# Predictions of a model fitted to DFT for real and hypothetical materials

Compound	Space group	System	Method	Remark	Result
Y2Pt5Zn5	Pmmm	-	ML-r2SCAN meta-GGA	-	shear modulus G 62 GPa
γ-Sr2GeSe4	-	Ge-site Ni (Ni_{Ge})	ML-HSE06 hybrid DFT	further charges may be stable	ε(0/−) − Ev 0.74 eV
film of lithium sulfide (111) [Fm-3m] on Nb3Te (110) [Pm-3n], lattice match 2	-	-	ML-r²SCAN+rVV10	this method failed a lab check	work of separation per unit area 1.48 J m-2
SrAg2HfSe4	I222	-	ML-HSE06 hybrid DFT	-	estimated energy gap 1.13 eV
Y3MgSc9Te6S4	Cm	(001)-oriented surface	ML-DFT (PBEsol)	-	work function Φ 3.40 eV
melt-quenched amorphous (TiO2)0.82(HfO2)0.11(CaO)0.07	-	-	ML-r²SCAN+rVV10	a learned potential made the glass	energy of formation -3.38 eV per atom
CsRbTlGaO4	C2/c	-	ML-r2SCAN meta-GGA	-	ε_inf 3.60
Al3Fe–zirconia interface	-	-	ML-r2SCAN meta-GGA	a learned potential made the glass; this method failed a lab check	effective work function 3.62 eV